Calculated results with some random noise added

Task: estimate the approximate HSE06 result for Sn on Al's site in α-Al2O3 (space group R-3c).
Answer: E(1-/1+) - E_VBM 5.98 eV

Task: estimate the approximate HSE06 result for the Zr_Si–Fᵢ complex in alpha-quartz SiO₂ (space group #154) (remark: Zr_Si–F_i can rearrange into a lower defect).
Answer: E(1-/0) - E_VBM 2.02 eV